Surrogate-model predictions

| formula | functional | remark | interface separation energy [J m⁻²] |
|---|---|---|---|
| VTc(111) [Pm$\bar{3}$m] on a SrF$_{2}$(111) [Fm$\bar{3}$m] substrate | ML-r2SCAN+rVV10 | this method failed a lab check: work of separation | 1.73 |
| Fm-3m Co2MnGe(100) on P63/mmc YSF(10-10) | ML-r2SCAN+rVV10 | this method failed a lab check: work of separation | 1.18 |
| Ni$_{3}$Se$_{2}$(10$\bar{1}$1) [R32] on a KCuO$_{2}$(010) [Cmcm] substrate | ML-r2SCAN+rVV10 | this method failed a lab check: work of separation | 0.24 |
| Im-3m V(100) on C2/c VS4(010) | ML-r2SCAN+rVV10 | this method failed a lab check: work of separation | 5.23 |
| Pm-3m TiRe(100) on Pm-3m AuZn(110) | ML-r2SCAN+rVV10 | - | 3.48 |
| NbSe$_{2}$(0001) [P6$_{3}$/mmc] on a Mo$_{3}$B$_{2}$(110) [P4/mbm] substrate | ML-r2SCAN+rVV10 | - | 2.36 |
| OsSb$_{2}$(101) [Pnnm] on a MnF$_{2}$(110) [P4$_{2}$/mnm] substrate | ML-r2SCAN+rVV10 | - | 0.73 |
| Hf$_{5}$Si$_{3}$(10$\bar{1}$0) [P6$_{3}$/mcm] on a Ti(10$\bar{1}$1) [P6$_{3}$/mmc] substrate | ML-r2SCAN+rVV10 | - | 4.07 |
| Ta$_{2}$N(0001) [P$\bar{3}$1m] on a Na(110) [Im$\bar{3}$m] substrate | ML-r2SCAN+rVV10 | - | 1.57 |
| Pm-3m HoHg(110) on Pm-3m TiTc(100) | ML-r2SCAN+rVV10 | - | 3.44 |
| MoO$_{2}$(101) [P4$_{2}$/mnm] on a LaGa$_{2}$(0001) [P6/mmm] substrate | ML-r2SCAN+rVV10 | - | 2.94 |
| HoTl(111) [Pm$\bar{3}$m] on an Ag$_{2}$SeO$_{4}$(001) [Fddd] substrate | ML-r2SCAN+rVV10 | this method failed a lab check: work of separation | 3.59 |
| Sr(10$\bar{1}$0) [P6$_{3}$/mmc] on a NbGe$_{2}$(10$\bar{1}$1) [P6$_{2}$22] substrate | ML-r2SCAN+rVV10 | - | 2.05 |
| BaSe(100) [Fm$\bar{3}$m] on a NaScO$_{2}$(10$\bar{1}$4) [R$\bar{3}$m] substrate | ML-r2SCAN+rVV10 | - | 0.43 |
| PtO$_{2}$(100) [Pnnm] on a Sr$_{2}$PdO$_{3}$(001) [Immm] substrate | ML-r2SCAN+rVV10 | - | 1.19 |
| Fm-3m HoTe(100) on P6/mmm ZrB2(0001) | ML-r2SCAN+rVV10 | - | 2.24 |